Estimated by a model fitted to DFT

VB2(10-12)/ZnWO4(111) junction by surrogate r²SCAN+rVV10 (remark: this method failed a lab check: work of separation) → work of interfacial separation 1.97 J/m²
Fm-3m Cu(111) on R-3 ZnPdF6(0001) by surrogate r²SCAN+rVV10 (remark: this method failed a lab check: work of separation) → work of interfacial separation 2.34 J/m²